1. orthorhombic Hf$_4$Ni$_3$Pt(001) surface in Pmm2: an ML model of the study of adsorption in HSE06 (starting from r2SCAN's structures) ΔE$_{ads}$(CO) at the HSE06 level -1.99 eV
2. orthorhombic C$_8$Zn$_2$N$_3$(010) surface in Cmmm: an ML model of the study of adsorption in HSE06+D4 (starting from r2SCAN's structures) ΔE_F* (HSE06+D4) 0.46 eV